Machine-learning estimates, not calculations

At the ML-estimated r²SCAN+rVV10 level, CuSe2 (101)/BaAgP (10-10) (remark: this method failed a lab check: work of separation) shows an ideal work of separation of 0.93 J m-2.